Estimates for ideal, clean interfaces

When ZrSi(010) covered by Cd(10-11) is calculated with ML-predicted r²SCAN+rVV10, the ideal work of separation (W_sep) is 1.8 J m-2.